Surrogate-model predictions

formula, space group, system, method, remark, result
HfZrO4 (hafnium zirconate), "Pc, monoclinic", "B_Hf–Ti_Hf center, alloy with ordered site occupancy", surrogate HSE, -, pairing energy (energy released on pairing) for neutral pair from neutral constituents 0.33 eV
theta-aluminum(III) oxide, -, Ti_Al–Y_Al center, estimated HSE, -, pairing energy (energy released on pairing) for Ti_Al^{•} + Y_Al^{×} -> (Ti_Al-Y_Al)^{•} 0.15 eV
monoclinic hafnium(IV) oxide, "P21/c, monoclinic", pair made of interstitial nitrogen and interstitial vanadium, estimated HSE, -, pairing energy (energy released on pairing) for N_i′ + vanadium_i^{•} -> (N_i-vanadium_i)^{×} 1.97 eV
diamond-cubic carbon, -, "diffusion of interstitial sulfur, +2 charge state", estimated r²SCAN, -, migration barrier 2.8 eV
InP (indium monophosphide), -, "diffusion of phosphorus-site carbon via phosphorus vacancies, neutral", ML-predicted HSE, -, migration barrier 2.37 eV
4H-SiC, P63mc, Ti on Si's site next to interstitial Fe, surrogate HSE, shallow levels aren't counted, (0/+) level's depth below the conduction band minimum 1.18 eV
zincblende zinc monosulfide, -, "diffusion of interstitial ruthenium, +2 charge state", surrogate r²SCAN, -, migration barrier 1.25 eV
Ge, Fd-3m, "Co migration by the vacancy mechanism, diamond-cubic, on Ge's site, paired with a vacancy of Ge, charge 0", surrogate r²SCAN, -, migration barrier 0.79 eV
InGaZnO4 (indium gallium zinc oxide), "P2/m, monoclinic", "Ca_In–Sc_Ga center, alloy with ordered site occupancy", estimated HSE, shallow levels aren't counted, (-/0) level relative to the valence band maximum 0.44 eV
MgO (magnesium monoxide), -, B_Mg–Sr_Mg center, surrogate HSE, -, pairing energy (energy released on pairing) for B_Mg^{×} + Sr_Mg^{×} -> (B_Mg-Sr_Mg)^{×} 0.52 eV
bixbyite diindium trioxide, "Ia-3, cubic", Si_In–Co_i center, ML-estimated HSE, shallow levels aren't counted, (2+/3+) level relative to the valence band maximum 1.76 eV
ZnO (zinc monoxide), -, "diffusion of interstitial boron, -1 charge state", surrogate r²SCAN, -, migration barrier 1.33 eV
GaP (gallium monophosphide), -, Cr_i–Ga_i center, ML-predicted HSE, -, pairing energy (energy released on pairing) for neutral pair from neutral constituents 1.29 eV
beta-Si3N4, P63/m, Ca on Si's site next to Nb on Si's site, ML-estimated HSE, shallow levels aren't counted, (-/0) level relative to the valence band maximum 1.32 eV
GaAs (gallium monoarsenide), -, Se_As–Cl_i center, ML-estimated HSE, -, pairing energy (energy released on pairing) for Se_As^{•} + Cl_i′ -> (Se_As-Cl_i)^{×} 0.6 eV
m-zirconium(IV) oxide, -, Si_Zr–Zr_i center, surrogate HSE, shallow levels aren't counted, (2+/4+) level relative to the valence band maximum 3.11 eV